1. TlPO$_{2}$F$_{2}$ (thallium difluorophosphate) (Cmcm, no. 63): ML-r2SCAN+rVV10 electron effective mass along [001] 0.6 mₑ
2. YLuS$_{3}$ (Cmcm, no. 63): ML-r2SCAN electron effective mass along [001] 0.7 mₑ